ML estimates (not first-principles results)

ML-RPBE run on BaCu3S4 [Cmmm], (011) surface finished: adsorption energy of OH by RPBE = 0.5 eV
ML-r2SCAN run on platinum disulphide [C2/c, no. 15] finished: mean lattice thermal conductivity with one isotope of each element at 300 K by the Boltzmann equation in r2SCAN = 48 W/(m K)
ML-r2SCAN with HSE06 band edges run on MgSe2 [Pa-3, no. 205], F-on-Se substitution (FSe) (remark: further charges may be stable) finished: transition level above valence band (0/-1) = 0.8 eV
ML-r2SCAN+rVV10 run on amorphous Si55Co22La12Zr11 oxide (remark: a learned potential made the glass) finished: formation energy = -3.0 eV/atom
ML-r2SCAN+rVV10 run on B3BaN [I4/mmm, no. 139] finished: bulk modulus = 104 GPa
ML-r2SCAN+rVV10 with HSE06 band edges run on magnesium selenide [P63mc, no. 186], Ho-on-Mg substitution (HoMg) (remark: further charges may be stable; 4f levels left out) finished: transition level above valence band (+1/0) = 3.4 eV
ML-DD-RSH-CAM run on zinc selenogallate [I-4, no. 82], Zn-on-Ga antisite (ZnGa) (remark: further charges may be stable) finished: transition level above valence band (+1/0) = 0.2 eV
ML-r2SCAN+U run on La6MgMnO18Pt2Sr2 [P-1, no. 2] finished: formation energy = -3.0 eV per atom
ML-HSE06 on a learned potential's paths run on zinc(II) fluoride [P42/mnm, no. 136], v_F migration, ion charge: -1, path: the easiest finished: migration barrier = 0.5 eV
ML-r2SCAN run on Ta3Ba gate electrode on amorphous Al2O3 (remark: a learned potential made the glass; this method failed a lab check) finished: effective work function = 3.3 eV
ML-r2SCAN run on In3Al gate electrode on amorphous SiO2 (remark: a learned potential made the glass; this method failed a lab check) finished: effective work function = 4.0 eV
ML-PBE0 run on CHN5O2 [P21, no. 4] finished: estimated band gap = 5.5 eV
ML-r2SCAN run on Ag4AuCu5Pt3 [P21, no. 4] finished: phonon-limited resistivity at 300 K = 4.6 μΩ cm
ML-r2SCAN run on O6RuSr2Tl [C2/m, no. 12], (010) slab finished: ionization energy = 5.4 eV
ML-r2SCAN run on MnO8Ti3 [Immm, no. 71], (010) slab finished: ionization energy = 7.5 eV
ML-r2SCAN+rVV10 run on TiS2/1L WSe2 finished: unrelaxed work of separation = 0.3 J/m²
ML-r2SCAN run on AgAsO4Zn [I-4, no. 82] finished: shear modulus = 13 GPa
an ML model of the study of adsorption in HSE06 (starting from r2SCAN's structures) run on CSeTa2 [R-3m, no. 166], (10-14) slab finished: adsorption energy of NH3 by HSE06 = -1.0 eV
an ML model of a learned potential run on amorphous Ga8Ge34S9Si22Te27 finished: density = 4.5 g/cm³
ML-r2SCAN+rVV10 run on Nb81Si19 glass (remark: a learned potential made the glass) finished: density = 7.6 g/cm³
ML-r2SCAN run on amorphous SiO2/HfO2 interface modified by an oxide layer of 75 at.% Al and 25 at.% Tc on a cation basis (remark: a learned potential made the glass; this method failed a lab check; the HfO2 is largely crystalline) finished: threshold shift = 0.04 V
ML-r2SCAN run on Cd2Ge2Se6 [P21/c, no. 14], (100) slab, from the bulk band edges finished: ionization energy = 5.9 eV
ML-r2SCAN run on amorphous Hf69Al18Zr13 oxide (remark: a learned potential made the glass) finished: static dielectric constant = 18
ML-r2SCAN run on crystalline MoNbC2 gate electrode on amorphous HfSiO4 (remark: a learned potential made the glass) finished: unrelaxed work of separation = 0.9 J/m²